A fitted model's guesses for materials that may not exist:

Calculations on Cu2Fe3CaSrI2O7 (Cmcm, no. 63) with ML-r²SCAN+U (remark: without LO-TO splitting) yield a highest-frequency Γ mode without LO–TO splitting of 710 1/cm.
With ML-r2SCAN, we obtain for CoCuGeS4 (P63cm, no. 185) (remark: without LO-TO splitting) a highest-frequency Γ mode without LO–TO splitting of 414 1/cm.